Crystal; Space group; System; Functional; Surface energy [J/m2]
RaLaAlO4; P212121; (101) surface; ML-DFT-r2SCAN; 1.06